These calculated values have been blurred a little, so none is exact

approximate hybrid DFT (HSE06) predicts that the oxygen-oxygen pair (Oᵢ–Oᵢ) in α-quartz SiO₂ (remark: O_i–O_i(-3) is lower with its parts further apart; O_i–O_i(-3) may not be converged) has a charge-state transition level (2-/3-) referenced to the VBM of 6.64 eV.
approximate hybrid DFT (HSE06) predicts that an yttrium substitutional on calcium in fluorite CaF₂ (remark: the host may rearrange around Y_Ca(-1)) has a charge-state transition level (+/-) referenced to the VBM of 9.02 eV.